However they are worded, all statements below give machine-learned estimates of the named method's results, not calculations or measurements. Some random noise has been added.

As for the Mo(110)/NbB(111) interface with 1.1e15 Si atoms per square centimetre (remark: not checked against measurements), the film-substrate work of separation (including relaxation, with the impurity remaining on the surface where it is more stable) with surrogate r2SCAN comes out at 3.4 J m⁻².
For a system consisting of the interface between Cu(001) and Al-terminated V<sub>2</sub>AlC(0001) containing H at a coverage of 0.19 ML (remark: not checked against measurements), the surrogate r2SCAN work of separation (relaxed, with the impurity staying on whichever surface gives the lower energy) is 2.72 J m⁻².
The relaxed separation energy per unit area obtained with surrogate r2SCAN+rVV10 for the Pd(001)/YTaO<sub>4</sub>(010) stack with 1/4 ML of C between the layers (remark: this method failed a lab check: a work of adhesion's change between two substrates) is about 0.81 J m⁻².
If you need the relaxed separation work for a layer of Pt(111) on a substrate of SrF<sub>2</sub>(110) with an amount of Cr equivalent to 3/4 ML sandwiched between them (remark: not checked against measurements), surrogate r2SCAN gives 1.3 J m⁻².
The surrogate r2SCAN work of separation after relaxation for a layer of Ti(0001) on a substrate of Al-terminated Ti<sub>2</sub>AlC(0001) with N at an areal density of 5.3 nm^-2 sandwiched between them (remark: not checked against measurements) is 3.03 J m⁻².
In surrogate r2SCAN, the relaxed work of separation associated with Rh(001) deposited over B impurities at 7.9e14 cm⁻² on tetragonal zirconia-structured HfO<sub>2</sub>(001) (remark: not checked against measurements) is 1.0 J m⁻².
Estimated relaxed work of separation for W(110) on Pd<sub>2</sub>Si(0001) with Zr at 9.7 atoms per nm² trapped beneath the film (remark: this method has passed no lab check, and failed one on pairs that react) (surrogate r2SCAN+rVV10): 4.1 J m⁻².
Within the surrogate r2SCAN+rVV10 approximation, the relaxed work of adhesion for the Al<sub>3</sub>Sc(111)/ZrC(001) junction incorporating an amount of F equivalent to 0.85 ML (remark: this method has passed no lab check, and failed one on pairs that react) takes the value 1.19 J m⁻².
Turning to the In(101)-on-LiF(110) interface carrying 3.7 atoms/nm² of Si (remark: not checked against measurements), the surrogate r2SCAN relaxed work of separation (impurity left on the energetically preferred surface) amounts to 0.3 J m⁻².
At the surrogate r2SCAN+rVV10 level, the relaxed work of adhesion for the interface between In(101) and rock salt-structured TaN(110) containing 3.7 atoms of Si per square nanometre (remark: this method has passed no lab check, and failed one on pairs that react) is about 1.8 J m⁻².
According to surrogate r2SCAN, the film-substrate work of separation (including relaxation, with the impurity remaining on the surface where it is more stable) for the Al(001)/TaSi<sub>2</sub>(0001) boundary decorated with 7.1e14 atoms/cm² of S (remark: not checked against measurements) equals about 0.8 J m⁻².
